However they are worded, all statements below give machine-learned estimates of the named method's results, not calculations or measurements. Some random noise has been added.

The estimated r2SCAN+rVV10 value of the relaxed work of adhesion for RuAl(110) bonded to LaScO3(001) (orthorhombic perovskite structure) with Si at 0.69 monolayer coverage in between (remark: this method failed a lab check: a work of adhesion's change between two substrates) is 2.3 J/m2.
When a complex of an interstitial Al atom and the Mn interstitial at nearest-neighbour separation in hafnon, HfSiO4 is treated with estimated HSE06, the neutral-pair binding energy is about -0.33 eV.
With the estimated HSE06 functional, the neutral-pair binding energy for Ti at a site normally held by Ge directly beside an interstitial C atom in Ge works out to 2.2 eV.
Question: For a single C atom replacing Si at the Si(111) face beneath a layer of ScZn12 (remark: an idealized interface), what is the interfacial segregation energy (energy at the preferred interface site, taking the semiconductor interior as zero) in estimated r2SCAN? Answer: about -0.7 eV.
The estimated r2SCAN value of the interface segregation energy (lowest-energy interface site minus semiconductor bulk site) for an interstitial Cu atom at the junction of Mo (bcc) and Ge(001) (remark: an idealized interface) is about -1.0 eV.
In the case of Ga2O3(010) (β-gallia structure) covered first with Cl at an areal density of 10.2 nm^-2 and then with Au(001) (remark: this method failed a lab check: a work of adhesion's change between two substrates), the work of separation after relaxation from estimated r2SCAN+rVV10 is 0.78 J/m².
The estimated r2SCAN result for the segregation energy (negative when the best interface site is more stable than a site inside the semiconductor) of the O_i defect at the interface of Si(001) with an overlayer of amorphous Hf0.6Mg0.4O1.6 (remark: an idealized interface; a learned potential made the glass) is about -1.2 eV.
The table lists the estimated r2SCAN work of separation after relaxation for the Nb(110)/HfO2(-111) (baddeleyite structure) junction incorporating a sheet density of 3.4e14 C atoms per cm² (remark: not checked against measurements) as about 1.4 J/m².
For a pair of adjacent defects in fluorite CaF2 comprising Au substituting for Ca and the Pd interstitial, the neutral-pair binding energy (positive when the pair is more stable than its separate neutral parts) expected from estimated HSE06 is 7.0 eV.
When the nearest-neighbour pair of a single Li atom replacing Ti and N at a site normally held by O in rutile TiO2 (remark: all defects neutral) is treated with estimated HSE06, the pairwise binding energy is 1.3 eV.
Estimated r2SCAN segregation energy (negative when the best interface site is more stable than a site inside the semiconductor) for an extra N atom between lattice sites at the Si(001) face beneath a layer of NbAl3 (remark: an idealized interface): about -1.7 eV.
The estimated r2SCAN result for the segregation energy (dopant energy at the best interface site minus that inside the semiconductor) of Al at an interstitial site at the buried interface of V3Ge (relaxed from COD 1538974)-covered Si(110) (remark: an idealized interface) is about -2.5 eV.
